1. (11-20)-oriented Sc6TeO12 surface (space group R-3, rhombohedral), from the bulk band edges: ML-r2SCAN E_vac − E_VBM 5.35 eV
2. (1 0 -1)-oriented BaFeF5 surface (space group P2_1/c, monoclinic), from the bulk band edges: ML-HSE06 E_vac − E_VBM 9.07 eV
3. (0 1 0)-oriented Mg2SiO4 surface (space group Cmc2_1, orthorhombic), from the bulk band edges: ML-HSE06 E_vac − E_VBM 7.48 eV
4. (1 1 1)-oriented BaZrSe3 surface (space group Pnma, orthorhombic), from the bulk band edges: ML-HSE06 E_vac − E_VBM 5.38 eV
5. (-1 1 1)-oriented Ba2Cl3F13 surface (space group P1, triclinic), from the bulk band edges: ML-r2SCAN E_vac − E_VBM 8.02 eV
6. (10-10)-oriented Sr3CoSb2O9 surface (space group P6_3/mmc, hexagonal), from the bulk band edges: ML-HSE06 E_vac − E_VBM 5.21 eV
7. (1 1 -1)-oriented Fe2(C2O4)(SeO3)2·4H2O surface (space group P-1, triclinic), from the bulk band edges: ML-HSE06 E_vac − E_VBM 6.15 eV
8. (1 0 1)-oriented ferroelectric NaNO2 surface, from the bulk band edges: ML-r2SCAN E_vac − E_VBM 5.83 eV
9. (1 1 -1)-oriented ordered Ga0.5Al1.5O3 surface (space group C2/m, monoclinic), from the bulk band edges: ML-r2SCAN E_vac − E_VBM 8.12 eV
10. (0 1 1)-oriented Ag2TiO3 surface (space group P2_12_12_1, orthorhombic), from the bulk band edges: ML-HSE06 E_vac − E_VBM 6.12 eV
11. (0 1 0)-oriented Bi2GdRuO6 surface (space group P2_1/c, monoclinic), from the bulk band edges: ML-HSE06 E_vac − E_VBM 5.00 eV
12. NaLaO2 (space group C2/c), (110) surface, from the bulk band edges: ML-HSE06 E_vac − E_VBM 4.80 eV
13. (0 1 1)-oriented ScSeO4·H2O surface (space group C2/c, monoclinic), from the bulk band edges: ML-r2SCAN E_vac − E_VBM 8.07 eV
14. (1 3 0)-oriented Ga5As3S3 surface (space group Pmm2, orthorhombic), from the bulk band edges: ML-r²SCAN+rVV10 E_vac − E_VBM 5.72 eV
15. KIrCl6 (space group R-3), (10-11) surface, from the bulk band edges: ML-r2SCAN E_vac − E_VBM 6.67 eV
16. VCu2Te2 (space group Pnma), (100) surface, from the bulk band edges: ML-HSE06 E_vac − E_VBM 4.94 eV
17. (1 0 0)-oriented TlGaTe2 surface (space group I4/mcm, tetragonal), from the bulk band edges: ML-r²SCAN+rVV10 E_vac − E_VBM 5.37 eV
18. (11-20)-oriented AlIn2RhF12 surface (space group P3m1, trigonal), from the bulk band edges: ML-r²SCAN+U E_vac − E_VBM 8.53 eV
19. (1 0 2)-oriented Hf3TeO8 surface (space group P2_1/c, monoclinic), from the bulk band edges: ML-r2SCAN E_vac − E_VBM 6.29 eV
20. HgZn7Se8 (space group F-43m), (100) surface, from the bulk band edges: ML-HSE06 E_vac − E_VBM 5.84 eV
21. (0 0 1)-oriented GaTeS surface (space group P2_1/c, monoclinic), from the bulk band edges: ML-HSE06 E_vac − E_VBM 5.33 eV
22. BiYTe3 (space group Pnma), (001) surface, from the bulk band edges: ML-HSE06 E_vac − E_VBM 5.48 eV
23. (0 1 1)-oriented ThZrSe6 surface (space group Pm, monoclinic), from the bulk band edges: ML-HSE06 E_vac − E_VBM 5.78 eV
24. (1 0 0)-oriented ordered Mg0.2Zn0.8S surface (space group I-4, tetragonal), from the bulk band edges: ML-HSE06 E_vac − E_VBM 6.94 eV